Surrogate-model predictions

{"compound": "cubic SiGe", "space_group": "F-43m", "system": "Ni_i diffusion, ordered zinc-blende, 1+ charge state", "method": "ML-DFT-HSE06", "migration barrier [eV]": 0.3}
{"compound": "trigonal SiO2", "space_group": "P3221", "system": "migration of the As_O–Vac_O pair, α-quartz, 1- charge state", "method": "ML-estimated DFT-r2SCAN", "migration barrier [eV]": 4.64}
{"compound": "GaSb", "system": "Pd_i diffusion, neutral charge state", "method": "ML-DFT-HSE06", "migration barrier [eV]": 0.25}
{"compound": "AlAs", "system": "Pd_i diffusion, 2+ charge state", "method": "ML-estimated DFT-r2SCAN", "migration barrier [eV]": 0.68}
{"compound": "Y2O3", "space_group": "Ia-3", "system": "Au migration by the interstitial mechanism, bixbyite, charge +3", "method": "estimated DFT-r2SCAN", "migration barrier [eV]": 1.34}
{"compound": "hexagonal SiC", "space_group": "P63mc", "system": "migration of the Co_Si–Vac_Si pair, 4H, 2- charge state", "method": "ML-estimated DFT-r2SCAN", "migration barrier [eV]": 3.21}
{"compound": "CdTe", "system": "N_i diffusion, 3- charge state", "method": "ML-DFT-r2SCAN", "migration barrier [eV]": 1.37}
{"compound": "rhombohedral LaAlO3", "space_group": "R-3c", "system": "H_i diffusion, rhombohedral, 1+ charge state", "method": "ML-predicted DFT-r2SCAN", "migration barrier [eV]": 0.81}
{"compound": "monoclinic Al2O3", "space_group": "C2/m", "system": "Sb_i diffusion, θ-phase, 3+ charge state", "method": "ML-estimated DFT-r2SCAN", "migration barrier [eV]": 1.38}
{"compound": "InP", "system": "Sc_i diffusion, 1+ charge state", "method": "ML-DFT-HSE06", "migration barrier [eV]": 1.14}
{"compound": "Si2N2O", "space_group": "Cmc21", "system": "Ru migration by the interstitial mechanism, orthorhombic, charge +1", "method": "ML-estimated DFT-r2SCAN", "migration barrier [eV]": 0.69}
{"compound": "tetragonal InGaAs2", "space_group": "P-4m2", "system": "W_i diffusion, ordered zinc-blende, 1+ charge state", "method": "estimated DFT-r2SCAN", "migration barrier [eV]": 0.81}
{"compound": "cubic ZrN", "space_group": "Fm-3m", "system": "migration of the La_Zr–Vac_Zr pair, rock-salt", "method": "ML-DFT-r2SCAN", "migration barrier [eV]": 4.35}
{"compound": "Ni", "system": "migration of the F_Ni–Vac_Ni pair", "method": "estimated DFT-r2SCAN", "migration barrier [eV]": 0.94}
{"compound": "cubic C", "space_group": "Fd-3m", "system": "migration of the S_C–Vac_C pair, diamond-cubic, 2- charge state", "method": "surrogate DFT-HSE06", "migration barrier [eV]": 7.83}
{"compound": "hexagonal WSe2", "space_group": "P63/mmc", "system": "Ca_i diffusion, bulk 2H, 2+ charge state", "method": "surrogate DFT-r2SCAN", "migration barrier [eV]": 1.5}
{"compound": "AlN", "space_group": "P63mc", "system": "Hf migration by the interstitial mechanism, wurtzite, charge +2", "method": "estimated DFT-HSE06", "migration barrier [eV]": 2.01}
{"compound": "GaN", "space_group": "P63mc", "system": "Cd migration by the interstitial mechanism, wurtzite, charge 0", "method": "surrogate DFT-r2SCAN", "migration barrier [eV]": 0.88}
{"compound": "ZnSe", "system": "Sb_i diffusion, 1+ charge state", "method": "ML-DFT-HSE06", "migration barrier [eV]": 0.63}
{"compound": "monoclinic Ga2O3", "space_group": "C2/m", "system": "migration of the Ag_Ga–Vac_Ga pair, β-phase, 5- charge state", "method": "ML-predicted DFT-r2SCAN", "migration barrier [eV]": 1.94}
{"compound": "ZnS", "space_group": "F-43m", "system": "Ni migration by the interstitial mechanism, zinc-blende, charge +2", "method": "ML-DFT-r2SCAN", "migration barrier [eV]": 0.73}
{"compound": "monoclinic HfO2", "space_group": "P21/c", "system": "migration of the Re_Hf–Vac_Hf pair, monoclinic, 1- charge state", "method": "ML-DFT-r2SCAN", "migration barrier [eV]": 3.39}
{"compound": "cubic BAs", "space_group": "F-43m", "system": "Nb_i diffusion, zinc-blende, 2+ charge state", "method": "ML-DFT-r2SCAN", "migration barrier [eV]": 2.95}
{"compound": "Ge", "system": "P_i diffusion, 1- charge state", "method": "ML-estimated DFT-r2SCAN", "migration barrier [eV]": 0.66}